- Ra₂Sb₅Te₉ (#162): ML-r²SCAN+rVV10 lowest volume plasmon energy Ep 13.6 eV
- La₄As₂PS (#10): ML-r²SCAN+rVV10 single-crystal elastic constant C11 135 GPa